Crystal & Space group & Method & Electronic permittivity \\
\hline
AuOCl & P21 & ML-hybrid DFT (HSE06) & 4.69 \\
Bi$_{6}$Mg$_{26}$Th$_{4}$O$_{43}$ & P-1, triclinic & ML-hybrid DFT (HSE06) & 3.85 \\
Ba$_{8}$Cr$_{8}$Te$_{7}$IrO$_{48}$ & P2/c, monoclinic & ML-HSE06, on the structure from r2SCAN+U & 3.92 \\
CaMg2FeH8 & P-3m1 & ML-hybrid DFT (HSE06) & 3.98 \\